- Ni2CdO3 [Immm]: ML-DFT (r2SCAN) c-axis electron effective mass 0.30 m_0
- AsO2F [Pnma, No. 62]: ML-r2SCAN+rVV10 c-axis electron effective mass 0.64 m_0
- Nb3SeIBr6 [P3m1]: ML-r2SCAN+rVV10 c-axis electron effective mass 1.45 m_0
- Na3Gd3HfS8 (sodium gadolinium hafnium sulfide) [R-3m, No. 166]: ML-DFT (r2SCAN) c-axis electron effective mass 1.25 m_0
- Nd4O4Se3 [Amm2]: ML-DFT (r2SCAN) c-axis electron effective mass 3.9 m_0
- ordered CaBr1.5Cl0.5 [C2/m, No. 12]: ML-r2SCAN+rVV10 c-axis electron effective mass 1.08 m_0
- Sr3H5F [Cmcm, No. 63]: ML-DFT (r2SCAN) c-axis electron effective mass 0.65 m_0
- Cs2Mg2IrF11 (cesium magnesium iridium fluoride) [P2/m, No. 10]: ML-DFT (r2SCAN) c-axis electron effective mass 25.3 m_0
- C14H21BrSe3 [P-1, No. 2]: ML-r2SCAN+rVV10 c-axis electron effective mass 2.59 m_0
- MgZnMo2N4 [P-3m1]: ML-DFT (r2SCAN) c-axis electron effective mass 0.70 m_0
- CuScOS [P222_1, No. 17]: ML-DFT (r2SCAN) c-axis electron effective mass 1.20 m_0
- CsKNaAgCl4 [P-1]: ML-r2SCAN+rVV10 c-axis electron effective mass 0.51 m_0
- La3Th3PaO13 (lanthanum thorium protactinium oxide) [R3m, No. 160]: ML-DFT (r2SCAN) c-axis electron effective mass 15.1 m_0
- Ta3Mn3Cu3As2O21 [P-1, No. 2]: ML-r2SCAN+U c-axis electron effective mass 5.4 m_0
- BaMgPtS4 (barium magnesium platinum sulfide) [Fdd2, No. 43]: ML-r2SCAN+rVV10 c-axis electron effective mass 0.67 m_0
- Cs3Ti3P7S25 [P2/m, No. 10]: ML-r2SCAN+rVV10 c-axis electron effective mass 4.9 m_0